Estimates, from a fitted model

ML-estimated elastic constant C44 [GPa]:
Pd0.64Al0.16Co6.32W0.88 (Pm-3m), 150
K0.7Na0.3F, 15
LiSi3, 44
ErSiB2S2, 57
YGa1.7F0.3, 55
Sr(ClO3)2, 12
CeNi2CO2 (I4/mmm), 52
Li2LuZnBr7, 10
Mg0.99Mn0.01O2H2, 22
V0.73Cr0.27, 39
RbBiBr4, 6.0
Li2HoB2N, 90
Pb3Mg0.7Sr0.3Nb2O9, 61
Nb0.89Zr0.11, 20
GeSiO4, 47
Fe0.69Mn0.31, 130